Machine-learning estimates

F-43m ZnS(110) on P-4m2 InGaP2(001) [zincblende (100)] by ML-r2SCAN+rVV10 (remark: this method failed a lab check) => ideal work of separation (W<sub>sep</sub>) 0.7 J/m²
R-3m Bi2Se3(0001) on P21/m ZrSe3(001) by ML-r2SCAN+rVV10 (remark: this method failed a lab check) => ideal work of separation (W<sub>sep</sub>) 0.3 J/m²
SnSe(100) (Pnma) with a Bi<sub>2</sub>O<sub>2</sub>Se(101) overlayer by ML-r2SCAN+rVV10 (remark: this method failed a lab check) => ideal work of separation (W<sub>sep</sub>) 0.5 J/m²
Pnma NiGe(001) on F-43m ZnS(110) by ML-r2SCAN+rVV10 (remark: this method failed a lab check) => ideal work of separation (W<sub>sep</sub>) 0.9 J/m²
R-3m RbDyS2(10-11) on I4/mmm Ba2ZrO4(001) by ML-r2SCAN+rVV10 (remark: this method failed a lab check) => ideal work of separation (W<sub>sep</sub>) 0.4 J/m²
YGa<sub>2</sub>(0001) with a ThCu<sub>2</sub>P<sub>2</sub>(0001) overlayer by ML-r2SCAN+rVV10 (remark: this method failed a lab check) => ideal work of separation (W<sub>sep</sub>) 2.4 J/m²
MgAl<sub>2</sub>O<sub>4</sub>(111) with a CaSe(100) overlayer by ML-r2SCAN+rVV10 (remark: this method failed a lab check) => ideal work of separation (W<sub>sep</sub>) 1.8 J/m²
CuAl<sub>2</sub>(110) with an YB<sub>2</sub>(11-20) overlayer by ML-r2SCAN+rVV10 (remark: this method failed a lab check) => ideal work of separation (W<sub>sep</sub>) 2.7 J/m²